Machine-learning estimates, not calculations

Pm-3m ZrRh3(100) on Im-3m Li(110) by estimated r2SCAN+rVV10 => work of separation 3.04 J/m²
Fddd TiGe2(111) on Fm-3m K2O(111) by estimated r2SCAN+rVV10 (remark: this method failed a lab check: work of separation) => work of separation 0.57 J/m²
Fd-3m Pd13Te3(100) on Im-3m Cs(110) by estimated r2SCAN+rVV10 => work of separation 1.24 J/m²
SrP(101̄0) (P6̄2m)/NaLuS₂(101̄4) (R3̄m) interface by estimated r2SCAN+rVV10 => work of separation 1.1 J/m²
Ti₃Se₄(101̄0) (P6₃/m)/Gd₃Ga₅O₁₂(110) (Ia3̄d) interface by estimated r2SCAN+rVV10 (remark: this method failed a lab check: work of separation) => work of separation 1.99 J/m²
Pm-3m ScPt(111) on Fm-3m Ni(100) by estimated r2SCAN+rVV10 => work of separation 3.74 J/m²
Os(0001) on a PbF₂(111) substrate by estimated r2SCAN+rVV10 (remark: this method failed a lab check: a work of adhesion's change between two substrates) => work of separation 1.04 J/m²
La(111) on a PdCoO₂(011̄2) substrate by estimated r2SCAN+rVV10 (remark: this method has passed no lab check, and failed one on pairs that react) => work of separation 3.29 J/m²
VTc(110) (Pm3̄m)/FeSi(110) (P2₁3) interface by estimated r2SCAN+rVV10 (remark: this method failed a lab check: work of separation) => work of separation 5 J/m²
Pnma Pt2Ge3(001) on Im-3m W(110) by estimated r2SCAN+rVV10 => work of separation 3.71 J/m²
Mg(0001) on a Sr-terminated SrHfO₃(101) substrate by estimated r2SCAN+rVV10 (remark: this method failed a lab check: a work of adhesion's change between two substrates) => work of separation 0.75 J/m²
InS(100) (Pnnm)/ScF₃(110) (Pm3̄m) interface by estimated r2SCAN+rVV10 => work of separation 0.44 J/m²
ThN(100) (Fm3̄m)/ZrB₁₂(110) (Fm3̄m) interface by estimated r2SCAN+rVV10 => work of separation 3.02 J/m²
P41212 TeO2(101) on P42/mnm MgSb2O6(001) by estimated r2SCAN+rVV10 => work of separation 1.23 J/m²
BaPd(010) (Cmcm)/NbBO₄(110) (I4₁/amd) interface by estimated r2SCAN+rVV10 (remark: this method failed a lab check: work of separation) => work of separation 1.07 J/m²
Pm-3m AuZn(110) on Pa-3 RuTe2(110) by estimated r2SCAN+rVV10 (remark: this method failed a lab check: work of separation) => work of separation 1.67 J/m²
ZrGe(001) (Pnma)/HfS₃(001) (P2₁/m) interface by estimated r2SCAN+rVV10 (remark: this method failed a lab check: work of separation) => work of separation 0.99 J/m²
Ibam V6Si5(110) on P42/mnm SnO2(101) by estimated r2SCAN+rVV10 (remark: this method failed a lab check: work of separation) => work of separation 2.95 J/m²
BaMoO₃(100) (Pm3̄m)/Zr₃Te(100) (I4̄) interface by estimated r2SCAN+rVV10 => work of separation 3.09 J/m²
YAg(100) (Pm3̄m)/LiZnN(110) (F4̄3m) interface by estimated r2SCAN+rVV10 (remark: this method failed a lab check: work of separation) => work of separation 2.4 J/m²
HfO₂(111) (P2₁/c)/BiCuS₂(001) (Pnma) interface by estimated r2SCAN+rVV10 => work of separation 0.66 J/m²
PdCu₃(100) (Pm3̄m)/CuAu(001) (P4/mmm) interface by estimated r2SCAN+rVV10 => work of separation 3.52 J/m²
Zr₂InN(101̄0) (P6₃/mmc)/Ag₂O(110) (Pn3̄m) interface by estimated r2SCAN+rVV10 (remark: this method failed a lab check: work of separation) => work of separation 3.18 J/m²
TaN(112̄0) (P6̄2m)/BaZrO₃(100) (Pm3̄m) interface by estimated r2SCAN+rVV10 (remark: this method failed a lab check: work of separation) => work of separation 1.59 J/m²